Rough figures, taken from calculations and perturbed at random

HfO2 (Pca21), La on Hf's site next to La on Hf's site
functional: approximate HSE06
binding energy (positive if they attract) (Fermi level at mid-gap): -0.15 eV

4H-SiC (P63mc), O on C's site next to S on C's site
functional: approximate HSE06
binding energy (positive if they attract) (O_C(0) + S_C(+2) → O_C–S_C(+2)): 0.58 eV

Si, zinc on a lattice site
functional: approximate HSE06
remark: at or just beyond a band edge in HSE06
transition level above valence band (+1/0): -0.29 eV

ordered Hf0.5Zr0.5O2 (Pc), pair made of a fluorine substitutional on oxygen and a lanthanum substitutional on hafnium, modeled as an ordered alloy
functional: approximate HSE06
binding energy (positive if they attract) (F_O(0) + La_Hf(-1) → F_O–La_Hf(-1)): 0.4 eV